Surrogate-model predictions

compound & method & remark & work of separation (WoS) [J m-2] \\
\hline
Fm-3m ScSb(100) on Pnnm FeP2(101) & ML-r2SCAN+rVV10 & this method failed a lab check: work of separation & 1.8 \\
TiGa3(001) [I4/mmm] on top of Sb2Te(0001) [P-3m1] & ML-r2SCAN+rVV10 & - & 1.3 \\
Pm-3m LaB6(111) on Fm-3m PbS(110) & ML-r2SCAN+rVV10 & this method failed a lab check: work of separation & 0.8 \\
PaAs(100) [Fm-3m] on top of Cu(110) [Fm-3m] & ML-r2SCAN+rVV10 & - & 2.2 \\